Neural-network predictions for possibly hypothetical materials (not first-principles results)

HfNAg2 (space group Cmcm) was studied in ML-r2SCAN, where its R(550 nm) equals 48.2 %. SnSc2La14Ge7 (space group P-62m) was studied in ML-r2SCAN, where its Young's modulus (Y) equals 64 GPa.